Calculated results with some random noise added

Within approximate hybrid DFT (HSE06), the Ge–Al complex (Ge(Ga)–Al(Ga)) in hexagonal GaN is found to have an E_b (Fermi level at the conduction band minimum, energy cost of separating the pair) of 0.02 eV.
Within approximate hybrid DFT (HSE06), the vacancy–Ti complex (V(Hf)–Ti(Hf)) in baddeleyite-type HfO2 (remark: some electrons of Ti_Hf–v_Hf(-5) may be the host's own; Ti_Hf–v_Hf(-5) may not be converged; Ti_Hf–v_Hf can rearrange into a lower defect; v_Hf(-4) may not be converged) is found to have an E_b ((Ti(Hf)–V(Hf))^{-5} formed from Ti(Hf)^{-1} + V(Hf)^{-4}, energy cost of separating the pair) of -0.54 eV.